amorphous Sc0.6Tb0.4O1.5 on 4H-SiC by ML-r2SCAN with hybrid band edges (remark: a learned potential made the glass; this method failed a lab check; 4f levels left out) => electron injection barrier 0.3 eV
ZrRh4Ag (F-43m) by ML-DFT-r2SCAN => elastic shear modulus 91 GPa
FeRh3 intermetallic (Pm-3m, no. 221), neutral V_Fe, Fe-rich by ML-DFT-r2SCAN => formation enthalpy 2.4 eV
zinc iron rhodium oxide (Zn6FeRhO9) (P63/mmc, no. 194), Au_Fe, in the growth that favours it most by ML-r2SCAN with HSE06 band edges (remark: further charges may be stable) => formation energy with the Fermi level at midgap 2.2 eV
TiAl on GaN(10-10) by ML-DFT-r2SCAN => γ_int -0.3 J/m^2
zirconium niobium selenide (Zr2NbSe2) (R-3m, no. 166), (11-26) slab by an ML model of the study of adsorption in HSE06+D4 (starting from r2SCAN's structures) => E_ads(F) from HSE06+D4 -2.3 eV
Ti3VCo intermetallic (P21/m, no. 11), (100) slab by ML-DFT-r2SCAN => E_vac − EF 3.6 eV
a-SiO2/a-HfO2 (oxide layer: 50% Mo + 50% Sn) by ML-DFT-r2SCAN (remark: a learned potential made the glass; this method failed a lab check; the HfO2 is largely crystalline) => threshold voltage shift -0.17 V
platinum niobium tungsten nitride (Pt2Nb5W2N6) (P3m1, no. 156), (0001) slab by ML-RPBE => RPBE ΔE_ads(*H) -0.3 eV
film of bcc Nb(100) on tetragonal Sr2ZnN2(001) by ML-r2SCAN+rVV10 (remark: this method failed a lab check) => ideal work of separation (W_sep) 1.9 J/m^2
amorphous Si75Sr13Mg12 oxynitride with 5% N by an ML model of a learned potential => density 2.7 g cm⁻³
GeSiSe3 (P-31m) by ML-r2SCAN+rVV10 => predicted energy gap 0.0 eV
Gd4TeH8S (R-3m, no. 166) by ML-DFT-r2SCAN => direction-averaged phonon thermal conductivity of the isotopically pure crystal at 300 K from the Boltzmann transport equation with r2SCAN 8 W/(m·K)
VPt2 intermetallic (Cmcm, no. 63) by ML-r2SCAN, quasi-harmonic to first order => average linear CTE at 300 K (r2SCAN) 9 10⁻⁶/K
ScZn2Cu3SiAu12 (Pnma, no. 62) by ML-DFT-r2SCAN => direction-averaged coefficient of linear thermal expansion (CLTE) at 300 K 17 10⁻⁶/K
barium strontium cadmium arsenide (BaSrCdAs2) (Ibam, no. 72) by ML-r2SCAN+rVV10 => me* 0.3 m_0
cubic GeTe(111) with a tetragonal SrO2(001) overlayer by ML-r2SCAN+rVV10 with HSE06 band edges => valence band step from the substrate to the film -2.1 eV
Ag3Cr3V3Ta3S13 (Imma, no. 74) by ML-DFT-r2SCAN => B0 91 GPa
manganese rhenium tungsten carbide (Mn2ReW7C9) (P-31m, no. 162) by ML-DFT-r2SCAN => direction-averaged coefficient of linear thermal expansion (CLTE) at 300 K 6 10⁻⁶/K
titanium zirconium oxide (Ti2ZrO6) (Fddd, no. 70) by ML-DFT-HSE06 => predicted energy gap 4.2 eV
ScPS3 (Pnma, no. 62), Zn_Sc by ML-r2SCAN+rVV10 with HSE06 band edges (remark: further charges may be stable) => charge-state transition level (0/-1) referenced to the VBM 0.6 eV
AlN(10-10)/MoIr3 interface by ML-r2SCAN with HSE06 band edges (remark: this method failed a lab check) => Schottky barrier to the conduction band 3.1 eV
Pt (Fm-3m, no. 225), isolated Si impurity by ML-DFT-r2SCAN => solution enthalpy referenced to the pure solute element -1.4 eV
calcium magnesium zinc oxide (Ca3MgZn2O6) (Fdd2, no. 43), at 300 K by ML-DFT-r2SCAN => isotope-pure lattice thermal conductivity (LTC) 3 W/(m·K)